Sn<sub>2</sub>Fe<sub>4</sub>ZnMg (Amm2, No. 38)
functional: ML-r2SCAN meta-GGA
permittivity at 633 nm (ε2): 19.4

Pd<sub>5</sub>Sn<sub>5</sub>Sc<sub>3</sub>Y<sub>4</sub> (Pmmn, No. 59)
functional: ML-r2SCAN meta-GGA
permittivity at 633 nm (ε2): 19.7